Estimated by a model fitted to DFT

film of YSi2 (101) [I4_1/amd] on TaRu (111) [P4/mmm] | ML-predicted r²SCAN+rVV10 | work of separation: 4.12 J/m²
film of Hf3AlN (001) [Cmcm] on GaSe (0001) [P6_3/mmc] | ML-predicted r²SCAN+rVV10 (remark: this method failed a lab check: work of separation) | work of separation: 1.16 J/m²
film of KInTe2 (100) [I4/mcm] on Ge4As2Te7 (0001) [R-3m] | ML-predicted r²SCAN+rVV10 | work of separation: 0.24 J/m²
Pbcn V2C(110) on Fm-3m ScB12(110) | ML-predicted r²SCAN+rVV10 | work of separation: 6.65 J/m²
film of Ca4P2O (001) [I4/mmm] on BaSi2O5 (100) [Pnma] | ML-predicted r²SCAN+rVV10 | work of separation: 0.92 J/m²
film of TiGe2 (010) [Fddd] on La (100) [Fm-3m] | ML-predicted r²SCAN+rVV10 | work of separation: 2.47 J/m²
film of MgPd (100) [Pm-3m] on Mg3NF3 (100) [Pm-3m] | ML-predicted r²SCAN+rVV10 (remark: this method failed a lab check: work of separation) | work of separation: 1.25 J/m²
P63/mmc Ti2AlC(0001) on Fm-3m Mg2Si(111) | ML-predicted r²SCAN+rVV10 (remark: this method failed a lab check: work of separation) | work of separation: 2.18 J/m²
film of Ti2InN (10-10) [P6_3/mmc] on Na (110) [Im-3m] | ML-predicted r²SCAN+rVV10 | work of separation: 0.8 J/m²
film of NdPt2 (110) [Fd-3m] on Li (110) [Im-3m] | ML-predicted r²SCAN+rVV10 | work of separation: 2.37 J/m²
film of AuSn (10-11) [P6_3/mmc] on ScGe (111) [Cmcm] | ML-predicted r²SCAN+rVV10 | work of separation: 1.61 J/m²
film of SrO (100) [Fm-3m] on La3TaO7 (100) [Cmcm] | ML-predicted r²SCAN+rVV10 | work of separation: 0.77 J/m²
CuPd (110) in contact with CaMoO4 (001) | ML-predicted r²SCAN+rVV10 (remark: this method failed a lab check: a work of adhesion's change between two substrates) | work of separation: 0.74 J/m²
Pm-3m VTc(110) on P63mc CdSe(0001)A | ML-predicted r²SCAN+rVV10 (remark: this method failed a lab check: work of separation) | work of separation: 2.15 J/m²
film of TaSi2 (10-11) [P6_422] on HfZrO4 (110) [P-1] [baddeleyite (110)] | ML-predicted r²SCAN+rVV10 (remark: this method failed a lab check: work of separation) | work of separation: 1.48 J/m²
film of Ca3BiN (100) [Pm-3m] on YF3 (010) [Pnma] | ML-predicted r²SCAN+rVV10 | work of separation: 0.62 J/m²
Imm2 Cu2GeTe3(010) on P4/mbm Mo3B2(100) | ML-predicted r²SCAN+rVV10 | work of separation: 2.52 J/m²
film of Zr (10-10) [P6_3/mmc] on TiIr3 (100) [Pm-3m] | ML-predicted r²SCAN+rVV10 | work of separation: 5.95 J/m²
film of W (100) [Im-3m] on CoSi2 (111) [Fm-3m] | ML-predicted r²SCAN+rVV10 | work of separation: 4.95 J/m²
film of Pb (100) [Fm-3m] on Nb5N6 (0001) [P6_3/mcm] | ML-predicted r²SCAN+rVV10 | work of separation: 1.62 J/m²
Pt (001) in contact with tungsten carbide-type TaN (10−10) | ML-predicted r²SCAN+rVV10 (remark: this method has passed no lab check, and failed one on pairs that react) | work of separation: 2.51 J/m²
film of Sn (110) [I4_1/amd] on B (11-20) [R-3m] | ML-predicted r²SCAN+rVV10 (remark: this method failed a lab check: work of separation) | work of separation: 2.31 J/m²
P6/mmm YB2(10-11) on Fm-3m LiI(110) | ML-predicted r²SCAN+rVV10 (remark: this method failed a lab check: work of separation) | work of separation: 0.76 J/m²
Co (0001) in contact with C54-type TiSi2 (001) | ML-predicted r²SCAN+rVV10 (remark: this method has passed no lab check, and failed one on pairs that react) | work of separation: 4.36 J/m²